A fitted model's guesses for possibly hypothetical materials (not first-principles results):

ML-r²SCAN with HSE06 band edges run on LaBi6SbS12 (P21/m), As on S's site (remark: further charges may be stable) finished: acceptor level (0/−) below E_c = 1.32 eV
ML-r²SCAN+rVV10 with HSE06 band edges run on cubic ordered Ga0.875Al0.125Sb (F-43m, #216), oxygen dopant on an antimony site (remark: further charges may be stable) finished: acceptor level (0/−) below E_c = 0.57 eV
ML-r²SCAN with HSE06 band edges run on orthorhombic FeAs4 (C2221, #20), tin dopant on an arsenic site (remark: further charges may be stable) finished: acceptor level (0/−) below E_c = 0.98 eV
ML-DFT-HSE06 run on double perovskite lanthanum zinc titanate, hydrogen interstitial defect (remark: further charges may be stable) finished: acceptor level (0/−) below E_c = 0.74 eV